Within ML-HSE06 + spin-orbit coupling, GaP/Al0.75Ga0.25P on AlAs0.8125P0.1875(110) (remark: this method failed a lab check) is found to have a conduction band offset of the second layer with respect to the first layer of -0.2 eV. Within ML-HSE06 + spin-orbit coupling, In0.125Ga0.875As/In0.4375Al0.5625As0.1875P0.8125 on GaAs(001) (remark: this method failed a lab check) is found to have a conduction band offset of the second layer with respect to the first layer of 0.3 eV. the Al0.375Ga0.625As0.0625Sb0.9375/CdS1−xTex (x = 0.375) heterojunction, pseudomorphic on GaSb(001) was studied in ML-HSE06 + spin-orbit coupling (remark: this method failed a lab check), where its conduction band offset of the second layer with respect to the first layer equals -0.8 eV. Within ML-HSE06 + spin-orbit coupling, the AlxGa1−xN (x = 0.125)/CdxZn1−xO (x = 0.125) heterojunction, pseudomorphic on AlN(0001) (remark: this method failed a lab check) is found to have a conduction band offset of the second layer with respect to the first layer of -0.9 eV. the In0.5625Al0.4375As0.3125P0.6875/In0.0625Al0.375Ga0.5625As0.1875Sb0.8125 heterojunction, pseudomorphic on AlP0.125Sb0.875(001) was studied in ML-HSE06 + spin-orbit coupling (remark: this method failed a lab check), where its conduction band offset of the second layer with respect to the first layer equals 0.3 eV. Hg0.4375Mg0.5625S0.4375Te0.5625/InAs0.1875P0.8125 on GaAs(001) was studied in ML-HSE06 + spin-orbit coupling (remark: this method failed a lab check), where its conduction band offset of the second layer with respect to the first layer equals 0.0 eV. Within ML-HSE06 + spin-orbit coupling, the InxAl1−xAs (x = 0.1875)/MgS1−xSex (x = 0.5) heterojunction, pseudomorphic on InP(001) (remark: this method failed a lab check) is found to have a conduction band offset of the second layer with respect to the first layer of 0.2 eV. the InxGa1−xAs (x = 0.5)/Al0.625Ga0.375As0.5Sb0.5 heterojunction, pseudomorphic on In0.375Al0.625As(001) was studied in ML-HSE06 + spin-orbit coupling (remark: this method failed a lab check), where its conduction band offset of the second layer with respect to the first layer equals 0.9 eV. Within ML-HSE06 + spin-orbit coupling, MgS0.5625Se0.4375/Zn0.4375Cd0.4375Mg0.125Se on Zn0.625Cd0.375Se(001) (remark: this method failed a lab check) is found to have a conduction band offset of the second layer with respect to the first layer of -0.9 eV. Within ML-HSE06 + spin-orbit coupling, In0.375Ga0.625As/In0.5Al0.5As0.0625P0.9375 on MgS0.6875Se0.3125(110) (remark: this method failed a lab check) is found to have a conduction band offset of the second layer with respect to the first layer of 0.6 eV. Within ML-HSE06 + spin-orbit coupling, the Si1−xGex (x = 0.5625)/Ge1−xSnx (x = 0.09375) heterojunction, pseudomorphic on Si(001) (remark: this method failed a lab check) is found to have a conduction band offset of the second layer with respect to the first layer of 0.1 eV. the In0.0625Ga0.9375As0.75P0.25/MgS heterojunction, pseudomorphic on GaAs(001) was studied in ML-HSE06 + spin-orbit coupling (remark: this method failed a lab check), where its conduction band offset of the second layer with respect to the first layer equals 0.5 eV. the In0.5Al0.0625Ga0.4375As/ZnSe1−xTex (x = 0.3125) heterojunction, pseudomorphic on GaAs(110) was studied in ML-HSE06 + spin-orbit coupling (remark: this method failed a lab check), where its conduction band offset of the second layer with respect to the first layer equals 0.5 eV. the In0.375Ga0.625As0.625P0.375/InxAl1−xAs (x = 0.375) heterojunction, pseudomorphic on AlAs(001) was studied in ML-HSE06 + spin-orbit coupling (remark: this method failed a lab check), where its conduction band offset of the second layer with respect to the first layer equals 0.4 eV. Within ML-HSE06 + spin-orbit coupling, Hg0.25Mg0.75Se/In0.5625Ga0.4375As on InP(001) (remark: this method failed a lab check) is found to have a conduction band offset of the second layer with respect to the first layer of -0.4 eV. the Au1−xGex (x = 0.28125)/Si heterojunction, pseudomorphic on Si0.125Ge0.875(001) was studied in ML-HSE06 + spin-orbit coupling (remark: this method failed a lab check), where its conduction band offset of the second layer with respect to the first layer equals -0.3 eV. Within ML-HSE06 + spin-orbit coupling, the InxGa1−xAs (x = 0.5625)/In0.5Al0.5As0.375P0.625 heterojunction, pseudomorphic on GaSb(001) (remark: this method failed a lab check) is found to have a conduction band offset of the second layer with respect to the first layer of 0.8 eV. the In0.1875Ga0.8125As0.5Sb0.5/InP heterojunction, pseudomorphic on InP(110) was studied in ML-HSE06 + spin-orbit coupling (remark: this method failed a lab check), where its conduction band offset of the second layer with respect to the first layer equals -0.1 eV. the InxGa1−xAs (x = 0.75)/MgS1−xSex (x = 0.375) heterojunction, pseudomorphic on In0.375Al0.625As(001) was studied in ML-HSE06 + spin-orbit coupling (remark: this method failed a lab check), where its conduction band offset of the second layer with respect to the first layer equals 1.2 eV. Within ML-HSE06 + spin-orbit coupling, the In0.1875Al0.0625Ga0.75As/In0.0625Al0.9375As0.25Sb0.75 heterojunction, pseudomorphic on GaSb(110) (remark: this method failed a lab check) is found to have a conduction band offset of the second layer with respect to the first layer of 1.4 eV. Within ML-HSE06 + spin-orbit coupling, the HgxCd1−xTe (x = 0.25)/Hg0.5Zn0.25Mg0.25Te heterojunction, pseudomorphic on CdTe(001) (remark: this method failed a lab check) is found to have a conduction band offset of the second layer with respect to the first layer of 0.0 eV. the GaSb/In0.0625Al0.9375As0.3125Sb0.6875 heterojunction, pseudomorphic on InP0.75Sb0.25(001) was studied in ML-HSE06 + spin-orbit coupling (remark: this method failed a lab check), where its conduction band offset of the second layer with respect to the first layer equals 0.2 eV. the In0.0625Ga0.9375As0.625Sb0.375/InAs1−xSbx (x = 0.1875) heterojunction, pseudomorphic on GaAs(110) was studied in ML-HSE06 + spin-orbit coupling (remark: this method failed a lab check), where its conduction band offset of the second layer with respect to the first layer equals -0.6 eV. Within ML-HSE06 + spin-orbit coupling, the GaAs1−xSbx (x = 0.625)/InxAl1−xAs (x = 0.125) heterojunction, pseudomorphic on GaAs(001) (remark: this method failed a lab check) is found to have a conduction band offset of the second layer with respect to the first layer of -0.1 eV. Within ML-HSE06 + spin-orbit coupling, In0.125Al0.875N/Al0.5625Ga0.4375N on In0.125Al0.875N(10−10) (remark: this method failed a lab check) is found to have a conduction band offset of the second layer with respect to the first layer of 0.1 eV. Within ML-HSE06 + spin-orbit coupling, MgS0.875Te0.125/InP0.4375Sb0.5625 on InP(110) (remark: this method failed a lab check) is found to have a conduction band offset of the second layer with respect to the first layer of -0.7 eV. the AlxGa1−xSb (x = 0.9375)/In0.0625Al0.9375As0.0625Sb0.9375 heterojunction, pseudomorphic on InAs(110) was studied in ML-HSE06 + spin-orbit coupling (remark: this method failed a lab check), where its conduction band offset of the second layer with respect to the first layer equals 0.0 eV. Within ML-HSE06 + spin-orbit coupling, the Al0.625Ga0.375As0.875Sb0.125/Al0.125Ga0.875As0.25Sb0.75 heterojunction, pseudomorphic on InAs(001) (remark: this method failed a lab check) is found to have a conduction band offset of the second layer with respect to the first layer of 0.0 eV. Within ML-HSE06 + spin-orbit coupling, the GaN/Mg0.125Cd0.125Zn0.75O heterojunction, pseudomorphic on ZnO(10−10) (remark: this method failed a lab check) is found to have a conduction band offset of the second layer with respect to the first layer of -0.4 eV. Within ML-HSE06 + spin-orbit coupling, the InAs1−xPx (x = 0.375)/In0.8125Al0.1875As0.875P0.125 heterojunction, pseudomorphic on InP(001) (remark: this method failed a lab check) is found to have a conduction band offset of the second layer with respect to the first layer of 0.1 eV. GaAs0.5Sb0.5/AlAs0.8125Sb0.1875 on Hg0.375Mg0.625S(110) was studied in ML-HSE06 + spin-orbit coupling (remark: this method failed a lab check), where its conduction band offset of the second layer with respect to the first layer equals 0.0 eV. the ZnxCd1−xSe (x = 0.1875)/InxAl1−xAs (x = 0.875) heterojunction, pseudomorphic on InP(001) was studied in ML-HSE06 + spin-orbit coupling (remark: this method failed a lab check), where its conduction band offset of the second layer with respect to the first layer equals 0.0 eV.